Rough figures, taken from calculations and perturbed at random

{"formula": "polar orthorhombic HfO2", "case": "C on O's site next to C on O's site", "xc": "approximate HSE06", "remark": "a level of C_O–C_O may be missing", "ε(0/-1) referenced to the valence band edge [eV]": 4.43}
{"formula": "wurtzite GaN", "sg": "P63mc", "case": "single Be atom replacing Ga directly beside F at an interstitial site", "xc": "approximate HSE06", "remark": "Be_Ga–F_i can rearrange into a lower defect; F_i can rearrange into a lower defect", "binding energy (attraction positive) for Be_Ga(-1) + F_i(0) → Be_Ga–F_i(-1) [eV]": 1.26}
{"formula": "θ-Al2O3", "case": "N substituting for O next to N in place of one O atom", "xc": "approximate HSE06", "binding energy for all-neutral constituents [eV]": 1.67}
{"formula": "4H-SiC", "case": "F_C-P_Si pair", "xc": "approximate HSE06", "binding energy (positive if they attract) (F_C(+2) + P_Si(+1) → F_C–P_Si(+3)) [eV]": -0.28}
{"formula": "monoclinic ZrO2", "sg": "P21/c", "case": "Mg on Zr's site next to Mg on Zr's site", "xc": "approximate HSE06", "association energy for Mg_Zr(-2) + Mg_Zr(-2) → Mg_Zr–Mg_Zr(-4) [eV]": -0.37}